Estimated by a model fitted to DFT

| Crystal | Theory | Remark | Result |
|---|---|---|---|
| P21/m ZrTe3(001) on Fm-3m ScSb(100) | surrogate r2SCAN+rVV10 | - | interface separation energy 0.4 J m-2 |
| cubic ZrRu(110) deposited on tetragonal YSi2(103) | surrogate r2SCAN+rVV10 | - | interface separation energy 3.08 J m-2 |
| monoclinic TaAs2(10-1) deposited on orthorhombic Ag2SiO3(001) | surrogate r2SCAN+rVV10 | this method failed a lab check: work of separation | interface separation energy 1.42 J m-2 |
| Pb(001) on Mo2N(101) (anti-anatase structure) | surrogate r2SCAN+rVV10 | this method has passed no lab check, and failed one on pairs that react | work of interfacial separation per unit area 1.67 J m-2 |